| formula | space group | method | estimated energy band gap [eV] |
|---|---|---|---|
| Na$_2$MnGeO$_4$ | Pmn2$_1$, orthorhombic | ML-hybrid DFT (HSE06) | 3.33 |
| Sn$_2$Ti$_2$As$_2$OF$_2$ | I4/mmm, tetragonal | ML-hybrid DFT (HSE06) | 0.00 |
| Cs$_4$Hg$_3$PbS$_4$I$_4$ | Cmm2, orthorhombic | ML-hybrid DFT (HSE06) | 2.85 |
| Be$_4$Zn$_6$Si$_5$Sn$_5$As$_{20}$ | R3m, rhombohedral | ML-hybrid DFT (HSE06) | 0.63 |